Estimated by a model fitted to DFT

Compound & Theory & Remark & W$_{sep}$ [J m-2] \\
\hline
P-3m1 Ta2C(0001) on Fm-3m KBr(100) & surrogate r2SCAN+rVV10 & this method failed a lab check: work of separation & 0.4 \\
I4/mmm HfH$_{2}$(101) grown on I4/mmm NbGa$_{3}$(001) & surrogate r2SCAN+rVV10 & - & 2.61 \\
R$\bar{3}$c Ba$_{3}$W$_{2}$O$_{9}$(01$\bar{1}$2) grown on Fd$\bar{3}$m Ca$_{2}$Nb$_{2}$O$_{7}$(110) & surrogate r2SCAN+rVV10 & - & 0.98 \\
Pm$\bar{3}$m K$_{3}$OI(100) grown on R$\bar{3}$m B$_{6}$O(01$\bar{1}$2) & surrogate r2SCAN+rVV10 & - & 2.41 \\
Pm$\bar{3}$n V$_{3}$Sb(111) grown on Pm$\bar{3}$m LaB$_{6}$(111) & surrogate r2SCAN+rVV10 & - & 3 \\
Fm-3m Au(100) on P213 PdGa(100) & surrogate r2SCAN+rVV10 & - & 2.41 \\
P-3m1 HfTe2(0001) on P-6m2 NbN(10-10) & surrogate r2SCAN+rVV10 & - & 0.45 \\
Fd$\bar{3}$m ZrW$_{2}$(111) grown on I$\bar{4}$2d CuPN$_{2}$(100) & surrogate r2SCAN+rVV10 & this method failed a lab check: work of separation & 5.34 \\
Fd$\bar{3}$m YNi$_{2}$(100) grown on Fm$\bar{3}$m SrSe(100) & surrogate r2SCAN+rVV10 & this method failed a lab check: work of separation & 1.01 \\
Pm-3m Ti3AlC(110) on Pm-3m NdZn(110) & surrogate r2SCAN+rVV10 & - & 2.96 \\
I$\bar{4}$ Ni$_{3}$P(100) grown on Fm$\bar{3}$m CoSi$_{2}$(110) & surrogate r2SCAN+rVV10 & - & 3.39 \\
Ba(110)/Al-ended AlB$_{2}$(0001) & surrogate r2SCAN+rVV10 & this method has passed no lab check, and failed one on pairs that react & 1.49 \\